Surrogate-model predictions for possibly hypothetical materials

With ML-RPBE, we obtain for Sr₃Ru₂Se₇(0 0 1) (space group I4/mmm, no. 139) a RPBE-calculated chlorine adsorption energy ΔE_Cl* of -0.29 eV. With an ML model of the study of adsorption in HSE06 (starting from r2SCAN's structures), we obtain for the (010) surface of Mn2Pt3 (space group Cmce) an energy of adsorption of CO from the Heyd–Scuseria–Ernzerhof (HSE06) functional of -1.47 eV. With an ML model of the study of adsorption in HSE06+D4 (starting from r2SCAN's structures), we obtain for HoZnIn(101̄2) (space group P6₃/mmc, no. 194) a HSE06-D4 E_ad of H of -0.83 eV. With ML-RPBE, we obtain for CaSc₇Si₈Te₂₄(0001) (space group R3, no. 146) an OH adsorption energy using the revised PBE functional of Hammer, Hansen and Nørskov of 0.62 eV. Calculations on DyAu₃Sn₂(0 1 1) (space group Immm, no. 71) with an ML model of the study of adsorption in HSE06 (starting from r2SCAN's structures) yield a hydrogen adsorption energy calculated with the HSE06 hybrid functional of -0.11 eV. With an ML model of the study of adsorption in HSE06 (starting from r2SCAN's structures), we obtain for La₃Ni(0 1 0) (space group Pnma, no. 62) an energy of adsorption of H₂O from the Heyd–Scuseria–Ernzerhof (HSE06) functional of -0.81 eV. Calculations on the (11-20) surface of RhCu (space group P63/mmc) with an ML model of the study of adsorption in HSE06 (starting from r2SCAN's structures) yield an energy of adsorption of CO from the Heyd–Scuseria–Ernzerhof (HSE06) functional of -2.17 eV. Calculations on GaSc₄ThSi₄(1 2 1) (space group P4/m, no. 83) with an ML model of the study of adsorption in HSE06+D4 (starting from r2SCAN's structures) yield an OH adsorption energy (HSE06+D4) of -2.39 eV. Calculations on Mg₃H₄O(0 1 0) (space group Cmcm, no. 63) with an ML model of the study of adsorption in HSE06+D4 (starting from r2SCAN's structures) yield a H₂O adsorption energy (HSE06+D4) of -0.78 eV. Calculations on the (0001) surface of ReAu11Bi6Sb12Te6 (space group P3) with an ML model of the study of adsorption in HSE06+D4 (starting from r2SCAN's structures) yield a HCOO adsorption energy (HSE06+D4) of -0.95 eV. Calculations on the (100) surface of SrRhBi (space group P21/c) with ML-r²SCAN yield a ΔE_C* (r2SCAN) of 3.21 eV. With ML-r²SCAN, we obtain for RbV₃Se₆(0 0 1) (space group Cm, no. 8) a ΔE_ads(OH) at the r²SCAN level of 0.71 eV. Calculations on Nb₃Ta₂Si₃(101̄0) (space group P6₃/mcm, no. 193) with an ML model of the study of adsorption in HSE06 (starting from r2SCAN's structures) yield a hydrogen adsorption energy calculated with the HSE06 hybrid functional of -1.13 eV. Calculations on MnPt₆Sn(1 1 1) (space group P4/mmm, no. 123) with ML-r²SCAN yield a ΔE_ads(NH₃) at the r²SCAN level of -1.04 eV. Calculations on the (100) surface of CuIrAs (space group P213) with ML-RPBE yield a RPBE-calculated carbon adsorption energy ΔE_C* of 2.85 eV. With ML-RPBE, we obtain for Fe₅Ge₂Zn(1 1 4) (space group I4/mmm, no. 139) a RPBE-calculated hydrogen adsorption energy ΔE_H* of -0.69 eV. With ML-r²SCAN, we obtain for Nb₃CrMn₈(0 0 1) (space group Cm, no. 8) a ΔE_F* (r2SCAN) of -2.07 eV. With an ML model of the study of adsorption in HSE06 (starting from r2SCAN's structures), we obtain for TaV₃WO₁₂(1 0 0) (space group Pbcn, no. 60) an energy of adsorption of CO from the Heyd–Scuseria–Ernzerhof (HSE06) functional of -0.58 eV. With an ML model of the study of adsorption in HSE06+D4 (starting from r2SCAN's structures), we obtain for the (01-11) surface of Ca7Nb4MoO20 (space group P3m1) a CO adsorption energy (HSE06+D4) of -0.80 eV. With an ML model of the study of adsorption in HSE06 (starting from r2SCAN's structures), we obtain for MnHfN₂(0 0 1) (space group P4/mmm, no. 123) a hydrogen adsorption energy calculated with the HSE06 hybrid functional of -0.30 eV. With ML-r²SCAN, we obtain for ZnInSbTe(112̄0) (space group R3m, no. 160) a ΔE_ads(OH) at the r²SCAN level of 0.23 eV. Calculations on ZnGe₂P₂(1 0 1̄) (space group P1, no. 1) with ML-RPBE yield a RPBE-calculated hydrogen adsorption energy ΔE_H* of -0.21 eV. Calculations on ordered Rb₀.₅K₀.₅Au₂(1 1 0) (space group F4̄3m, no. 216) with ML-RPBE yield a RPBE-calculated oxygen adsorption energy ΔE_O* of 1.28 eV. Calculations on NaTaN₂(3 1 1) (space group Fd3̄m, no. 227) with an ML model of the study of adsorption in HSE06 (starting from r2SCAN+rVV10's structures) yield an energy of adsorption of HCOO from the Heyd–Scuseria–Ernzerhof (HSE06) functional of -2.22 eV. Calculations on Mg₄NiRh₆P₆(2 1 1) (space group Im3̄m, no. 229) with ML-r²SCAN yield a ΔE_H* (r2SCAN) of -0.62 eV. With ML-RPBE, we obtain for MgAu₂ZnGa(011̄3) (space group P3m1, no. 156) a RPBE-calculated carbon adsorption energy ΔE_C* of 3.86 eV. With ML-BEEF-vdW, on RPBE's structures, we obtain for LaMo₂(101̄1) (space group P6₃/mmc, no. 194) a BEEF-vdW oxygen adsorption energy E_ads of -2.50 eV. Calculations on Sc₂Hf₅LaN₈(011̄2) (space group P3̄m1, no. 164) with ML-RPBE yield a RPBE-calculated hydrogen adsorption energy ΔE_H* of -0.47 eV. With ML-RPBE, we obtain for the (101) surface of Ga4Co3Ni (space group P4/mmm) a RPBE-calculated oxygen adsorption energy ΔE_O* of 0.18 eV. Calculations on CaGd₂ZnO₅(1 1 0) (space group Pnma, no. 62) with ML-r²SCAN yield a ΔE_H* (r2SCAN) of -0.08 eV. With ML-RPBE, we obtain for LiPaSeS₂(0 0 1) (space group P2₁/m, no. 11) a RPBE-calculated hydrogen adsorption energy ΔE_H* of 0.60 eV. Calculations on Ti₁₂Au₄C₉Sb₆(0001) (space group P3̄1m, no. 162) with ML-RPBE yield a RPBE-calculated sulfur adsorption energy ΔE_S* of 0.90 eV.